# Neural-network predictions for known or invented materials (not first-principles results)

Within ML-r²SCAN, the (001) Sr2NiO5 surface (Pnma) is found to have a valence band maximum below the vacuum level of 4.19 eV.